Surrogate-model predictions for possibly hypothetical materials (not calculations).

Calculations on CaCd$_{2}$As$_{2}$ (No. 164) with ML-r2SCAN and r2SCAN+rVV10 yield a static k value of 21. Calculations on Zn$_{9}$Cd$_{2}$HgTe$_{4}$Se$_{8}$ (No. 2) with ML-r2SCANh yield a static k value of 11. With ML-r2SCAN, we obtain for KBe2P3O10 (C2/c) a static k value of 5.2. With ML-r2SCAN+U and HSE06, we obtain for CaSb$_{2}$O$_{6}$ (No. 15) a static k value of 10. Calculations on RbTl$_{3}$Br$_{8}$ (No. 12) with ML-r2SCAN and r2SCAN+rVV10 yield a static k value of 9. Calculations on P$_{2}$O$_{5}$ (No. 92) with ML-r2SCAN yield a static k value of 6.4. Calculations on Na6O(SeO4)2 (Fm-3m) with ML-r2SCAN yield a static k value of 5.5. Calculations on Ba$_{2}$Ti$_{3}$O$_{8}$ (No. 12) with ML-r2SCAN yield a static k value of 55.